A fitted model's guesses (not calculations)

With ML-HSE06 with spin–orbit coupling, we obtain for a Ga0.875In0.125As/indium arsenide heterostructure (substrate: GaAs(001)) (remark: this method failed a lab check) a conduction band offset E_c(InAs) − E_c(In0.125Ga0.875As) of -0.4 eV.
Calculations on AlAs0.875Sb0.125/Al0.6875Ga0.3125As on GaAs(110) with ML-HSE06 with spin–orbit coupling (remark: this method failed a lab check) yield a conduction band offset E_c(Al0.6875Ga0.3125As) − E_c(AlAs0.875Sb0.125) of 0.2 eV.
With ML-HSE06 with spin–orbit coupling, we obtain for AlAs0.75P0.25/AlAs on Ge(110) (remark: this method failed a lab check) a conduction band offset E_c(AlAs) − E_c(AlAs0.75P0.25) of 0.1 eV.
Calculations on MgS0.4375Se0.5625/Hg0.5Zn0.5S on GaAs0.375P0.625(001) with ML-HSE06 with spin–orbit coupling (remark: this method failed a lab check) yield a conduction band offset E_c(Hg0.5Zn0.5S) − E_c(MgS0.4375Se0.5625) of -1.3 eV.
With ML-HSE06 with spin–orbit coupling, we obtain for a Ge0.25Si0.75/Ge0.34375Si0.65625 heterostructure (substrate: Si0.625Ge0.375(001)) (remark: this method failed a lab check) a conduction band offset E_c(Si0.65625Ge0.34375) − E_c(Si0.75Ge0.25) of 0.1 eV.
Calculations on a gallium arsenide/In0.5625Al0.0625Ga0.375P heterostructure (substrate: InP(001)) with ML-HSE06 with spin–orbit coupling (remark: this method failed a lab check) yield a conduction band offset E_c(In0.5625Al0.0625Ga0.375P) − E_c(GaAs) of 0.3 eV.
Calculations on a Zn0.8125Cd0.1875S0.75Se0.25/In0.0625Ga0.9375As0.625Sb0.375 heterostructure (substrate: AlAs0.5625P0.4375(001)) with ML-HSE06 with spin–orbit coupling (remark: this method failed a lab check) yield a conduction band offset E_c(In0.0625Ga0.9375As0.625Sb0.375) − E_c(Zn0.8125Cd0.1875S0.75Se0.25) of 0.0 eV.
Calculations on an In0.25Al0.5625Ga0.1875As/Al0.8125In0.1875P heterostructure (substrate: InP(001)) with ML-HSE06 with spin–orbit coupling (remark: this method failed a lab check) yield a conduction band offset E_c(In0.1875Al0.8125P) − E_c(In0.25Al0.5625Ga0.1875As) of -0.2 eV.
Calculations on a Ge0.71875Si0.28125/Ge0.4375Si0.5625 heterostructure (substrate: Ge(110)) with ML-HSE06 with spin–orbit coupling (remark: this method failed a lab check) yield a conduction band offset E_c(Si0.5625Ge0.4375) − E_c(Si0.28125Ge0.71875) of -0.2 eV.
Calculations on an indium arsenide/In0.25Al0.4375Ga0.3125N heterostructure (substrate: GaN(10−10)) with ML-HSE06 with spin–orbit coupling (remark: this method failed a lab check) yield a conduction band offset E_c(In0.25Al0.4375Ga0.3125N) − E_c(InAs) of 0.7 eV.
With ML-HSE06 with spin–orbit coupling, we obtain for a Mg0.875Cd0.125Te/Zn0.25Cd0.4375Mg0.3125Te heterostructure (substrate: ZnTe(001)) (remark: this method failed a lab check) a conduction band offset E_c(Zn0.25Cd0.4375Mg0.3125Te) − E_c(Cd0.125Mg0.875Te) of -0.4 eV.
Calculations on a Ga0.875Al0.125N/In0.0625Al0.8125Ga0.125N heterostructure (substrate: GaN(0001)) with ML-HSE06 with spin–orbit coupling (remark: this method failed a lab check) yield a conduction band offset E_c(In0.0625Al0.8125Ga0.125N) − E_c(Al0.125Ga0.875N) of 0.6 eV.
Calculations on a gallium arsenide/Al0.3125Ga0.6875As0.875P0.125 heterostructure (substrate: In0.4375Ga0.5625As(001)) with ML-HSE06 with spin–orbit coupling (remark: this method failed a lab check) yield a conduction band offset E_c(Al0.3125Ga0.6875As0.875P0.125) − E_c(GaAs) of 0.3 eV.
Calculations on ZnS0.0625Se0.9375/In0.4375Al0.5625As0.375P0.625 on Ge(110) with ML-HSE06 with spin–orbit coupling (remark: this method failed a lab check) yield a conduction band offset E_c(In0.4375Al0.5625As0.375P0.625) − E_c(ZnS0.0625Se0.9375) of 0.1 eV.
Calculations on a Ge0.875Si0.125/Sn0.125Si0.875 heterostructure (substrate: Si0.125Ge0.875(001)) with ML-HSE06 with spin–orbit coupling (remark: this method failed a lab check) yield a conduction band offset E_c(Si0.875Sn0.125) − E_c(Si0.125Ge0.875) of -0.5 eV.
With ML-HSE06 with spin–orbit coupling, we obtain for an In0.375Al0.5Ga0.125N/gallium nitride heterostructure (substrate: GaN(0001)) (remark: this method failed a lab check) a conduction band offset E_c(GaN) − E_c(In0.375Al0.5Ga0.125N) of 0.5 eV.
With ML-HSE06 with spin–orbit coupling, we obtain for an InP0.0625As0.9375/In0.0625Al0.9375As0.625Sb0.375 heterostructure (substrate: GaSb(001)) (remark: this method failed a lab check) a conduction band offset E_c(In0.0625Al0.9375As0.625Sb0.375) − E_c(InAs0.9375P0.0625) of 1.0 eV.
With ML-HSE06 with spin–orbit coupling, we obtain for a gallium antimonide/In0.8125Al0.1875P0.75Sb0.25 heterostructure (substrate: GaSb(001)) (remark: this method failed a lab check) a conduction band offset E_c(In0.8125Al0.1875P0.75Sb0.25) − E_c(GaSb) of -0.3 eV.
With ML-HSE06 with spin–orbit coupling, we obtain for an In0.25Ga0.75As0.25Sb0.75/indium arsenide heterostructure (substrate: GaAs0.75Sb0.25(110)) (remark: this method failed a lab check) a conduction band offset E_c(InAs) − E_c(In0.25Ga0.75As0.25Sb0.75) of -0.5 eV.
With ML-HSE06 with spin–orbit coupling, we obtain for AlSb/In0.625Ga0.375As0.5Sb0.5 on In0.7Al0.3As(001) (remark: this method failed a lab check) a conduction band offset E_c(In0.625Ga0.375As0.5Sb0.5) − E_c(AlSb) of -0.8 eV.
With ML-HSE06 with spin–orbit coupling, we obtain for Zn0.875Cd0.125Se/Hg0.1875Zn0.375Mg0.4375S on GaAs(001) (remark: this method failed a lab check) a conduction band offset E_c(Hg0.1875Zn0.375Mg0.4375S) − E_c(Zn0.875Cd0.125Se) of -0.1 eV.
Calculations on a Zn0.5625Mg0.4375S0.75Te0.25/Mg0.8125Hg0.1875S heterostructure (substrate: ZnSe(001)) with ML-HSE06 with spin–orbit coupling (remark: this method failed a lab check) yield a conduction band offset E_c(Hg0.1875Mg0.8125S) − E_c(Zn0.5625Mg0.4375S0.75Te0.25) of -0.5 eV.
Calculations on a Zn0.6875Mg0.3125O/Zn0.875Cd0.125O heterostructure (substrate: Cd0.1875Zn0.8125O(10−10)) with ML-HSE06 with spin–orbit coupling (remark: this method failed a lab check) yield a conduction band offset E_c(Cd0.125Zn0.875O) − E_c(Mg0.3125Zn0.6875O) of -0.6 eV.
Calculations on Al0.6875Ga0.3125N/In0.1875Al0.5Ga0.3125N on Al0.47Ga0.53N(10−10) with ML-HSE06 with spin–orbit coupling (remark: this method failed a lab check) yield a conduction band offset E_c(In0.1875Al0.5Ga0.3125N) − E_c(Al0.6875Ga0.3125N) of -0.8 eV.